Surrogate-model predictions for possibly hypothetical materials (not calculations).

Calculations on a sulfur-site vacancy (V_{S}) in ErKS2 (No. 166) with ML-HSE06 (remark: further charges may be stable; 4f levels left out) yield a transition level above valence band (+1/0) of 2.9 eV. Calculations on a (112)-oriented Sn5Pd5Ta4 surface (No. 82) with ML-r2SCAN yield a surface energy of 1.6 J/m². Calculations on amorphous SiO2/HfO2 with an oxide layer of 50% Mg and 50% Hg with ML-r2SCAN (remark: a learned potential made the glass; this method failed a lab check; the HfO2 is largely crystalline) yield a threshold shift of -0.63 V. Calculations on amorphous Mg0.52Si0.4Y0.08O1.44 with ML-HSE06 (remark: a learned potential made the glass) yield an estimated gap with tail states of 5.4 eV. Calculations on amorphous Bi0.12Si0.15Te0.73 with ML-r²SCAN+rVV10 (remark: a learned potential made the glass) yield a density of 5.3 g/cm³. With ML-r2SCAN, we obtain for ZnCaBa4 (No. 123) a resistivity at 300 K of 66 μΩ cm. Calculations on CsKMo3O10 (P-1) with ML-r2SCAN yield a hole mass of 15 m_e. With ML-r²SCAN with hybrid band edges, after melting in r²SCAN, we obtain for amorphous Ti0.9Zr0.1O1.71N0.19 on Si (remark: this method failed a lab check) an electron barrier of 0.0 eV. With ML-r²SCAN+rVV10, we obtain for monolayer SnSe2 on PtTe2 a unrelaxed work of separation of 0.3 J/m². Calculations on Si on P's site in BaP10 (Cmc21) (in the growth that favours it most) with ML-r²SCAN with HSE06 band edges (remark: further charges may be stable) yield a formation energy with Fermi level in mid gap of 1.2 eV. With ML-r2SCAN, we obtain for Mg3La4Si (No. 123) an energy of formation of -0.2 eV per atom. With ML-r2SCAN, we obtain for a (103)-oriented Ni12Ge3Sb surface (No. 123) a surface energy of 1.9 J/m². With ML-r²SCAN+rVV10, we obtain for a neutral S vacancy in MgInAlS4 (I-4) (S-rich) a defect formation energy of 2.9 eV. Calculations on Ba2CuSO6 (No. 15) with ML-r2SCAN yield a shear modulus of 38 GPa. Calculations on NiCuZn6Nb8Li8O32 (No. 2) with ML-r²SCAN+U, with HSE06's ε∞ yield a static permittivity of 21. With ML-r²SCAN+rVV10, we obtain for amorphous silicon aluminum zirconium oxynitride (Al/(Si+Al+Zr) = 0.26, Zr/(Si+Al+Zr) = 0.18, N/(N+O) = 0.45) (remark: a learned potential made the glass) a density of 3.4 g/cm³. Calculations on chromium incorporated on the copper sublattice (Cr_{Cu}) in CuSrSeF (No. 129) with ML-HSE06 (remark: further charges may be stable) yield a transition level above valence band (+1/0) of 0.8 eV. With ML-r2SCAN, we obtain for Al3Mo/a-ZrO2 (remark: a learned potential made the glass) a unrelaxed work of separation of 1.9 J/m². With ML-r²SCAN and HSE06, we obtain for Li4Cu3BiF14 (P-1) a static permittivity of 9. With ML-r²SCAN+rVV10, we obtain for a (10-11)-oriented Pd4Ge3SiSn4 surface (No. 146) a surface energy of 0.9 J/m². With ML-r²SCAN+rVV10, we obtain for amorphous Mo35Zr35Nb30 oxide (remark: a learned potential made the glass) a formation energy of -2.9 eV/atom. Calculations on the AgNbO3–LaGaO3 heterointerface, strained to KTaO3 (001) with an ML model of a dielectric-dependent hybrid + SOC (remark: this method failed a lab check) yield a hole barrier from the first layer into the second of 0.8 eV. Calculations on the InPSb (Sb fraction 0.1875)–In0.8125Ga0.1875As0.8125Sb0.1875 heterointerface, strained to AlSb (001) with ML-HSE06 + SOC (remark: this method failed a lab check) yield a hole barrier from the first layer into the second of -0.2 eV. With ML-r²SCAN+rVV10 with HSE06 band edges, we obtain for 1L WSe2/NiSi2(111) (remark: this method failed a lab check) an electron barrier of 0.9 eV. With ML-r2SCAN, we obtain for ZnSO4 (No. 63) a static permittivity of 10. With ML-r²SCAN on a learned potential's paths, we obtain for vacancy-mediated gold self-diffusion in BiAgAu4 (No. 12) (path: the easiest) a migration barrier of 0.3 eV. With ML-r²SCAN with HSE06's shift, we obtain for amorphous Ag53Zn35Zr12 oxynitride with 42% N (remark: a learned potential made the glass; this method failed a lab check) an estimated Tauc gap of 1.9 eV. With ML-r²SCAN+U, we obtain for a neutral oxygen-site vacancy (V_{O}) in Co4Cu3CaO12 (No. 204) (O-rich limit) a defect formation energy of 1.8 eV. With ML-r²SCAN+rVV10, we obtain for C13H17NO4 (P-1) a shear modulus of 6 GPa. Calculations on the CaSnO3–Ba0.5Pb0.5Sn0.25Ti0.75O3 heterointerface, strained to SrZr0.5Hf0.5O3 (001) with an ML model of a dielectric-dependent hybrid + SOC (remark: this method failed a lab check) yield an electron barrier from the first layer into the second of -0.3 eV. Calculations on RhGeSb (P21/c) with ML-r²SCAN, from the Fermi surface yield a mean plasma frequency of 3.2 eV. Calculations on interstitial Sn in Sr2SnAsP (P21/m) with ML-HSE06 (remark: further charges may be stable) yield a transition level above valence band (+1/0) of 0.6 eV.